# Output of a DFT surrogate for possibly hypothetical materials (not first-principles results)

Calculations on I41md NbAs(101) on Pcca BiGaO3(001), fit 2 with ML-r2SCAN+rVV10 with HSE06 band edges (remark: this method failed a lab check) yield a Schottky barrier height for electrons of 0.57 eV.
With ML-HSE06 hybrid DFT, we obtain for a Mo_Ga center in chalcopyrite-ordered InGaAs2 (remark: further charges may be stable) a (0/+) defect level above the top of the valence band of 0.44 eV.